TaTi4ReNiW2 (C2/m) by ML-r²SCAN → magnetic moment 0.001 μB/atom
Ca₃Na₂O₆Pu (#12) by ML-r2SCAN shifted to the HSE06 gap → α_direct at λ = 589 nm 0.0 per μm
Al₄Mn₃O₁₃Si (#216) by ML-r2SCAN+U → T_ord (mean field) 98 K
Ag₃Ba₂CoIn₄PdW₂ (#38) by ML-r²SCAN → DOS at E_F with SOC 0.503 per eV per atom
Zr6RuIr5 (P-3m1) by ML-r²SCAN → ε″ (interband, 1.5 eV) 18.1
hafnium selenite (#14) by ML-r2SCAN+U → vib. free energy (100 K) 64.3 meV per atom
FeIr₃P₃ (#194) by ML-r²SCAN → bulk/shear modulus ratio 2.52
BeCdTe₂ (#122), As_Te by ML-HSE06 (remark: further charges may be stable) → trap depth E_c − E_t (0/-) 2.39 eV
Ni2Nb3Ru (Cmmm) by ML-r²SCAN → energy of formation including the spin-orbit interaction -0.17 eV atom⁻¹
ZrTe₂ (0001)/hexagonal CdS (10-10) interface by ML-r2SCAN+rVV10 with HSE06 band edges (remark: this method failed a lab check) → Schottky barrier Φ_p 1.21 eV
Fe₁₁O₂₄Re₄ (#80) by ML-r²SCAN → ρλ product along the least favorable axis 315 ×10⁻¹⁶ Ω m²
Bi₂GaRu₈ (#12) by ML-r²SCAN → energy of cohesion 5.06 eV atom⁻¹
Ca₆HNPb₂ (#225) by ML-r2SCAN and HSE06 → strongest infrared line wavenumber 568 cm^-1
FeO₆ScV (#102) by ML-r2SCAN+U → elastic tensor component C33 371 GPa
C₄Mn₁₄NiPr₂ (#34) by ML-r²SCAN → ρλ product along the least favorable axis 89 ×10⁻¹⁶ Ω m²
Zn3NiAl8O16 (I4mm) by ML-r2SCAN+U → vib. free energy (1000 K) -133 meV per atom
RuSi₂Zr₂ (#12) by ML-r²SCAN → ε″ (interband, 1.25 eV) 25.9
Al₅Cu₄Sc₂ (#69) by ML-r²SCAN → ε″ (interband, 1.5 eV) 30.6
Ag₄PtZn₅ (#123) by ML-r²SCAN → localized surface plasmon resonance quality factor −ε_1/ε_2 at 633 nm 3.10
Ca2AgHg3Ga4 (P-4m2) by ML-r²SCAN → electronic density of states at the Fermi level N(E_F) 0.373 per eV per atom
SZr₂ (#47) by ML-r²SCAN → magnetic moment 0.000 μB/atom
CuPd (110)/Ru-terminated RuSi (111) stack by ML-r2SCAN+rVV10 (remark: this method failed a lab check) → adhesion energy W_ad (capped at twice the metal's surface energy) 3.45 J/m^2
F₅Mn₃O (#2) by ML-r2SCAN+U+rVV10 → cell volume per atom 11.9 Å³ per atom
AlHfV₂ (#71) by ML-r²SCAN → max. plasma freq. 2.89 eV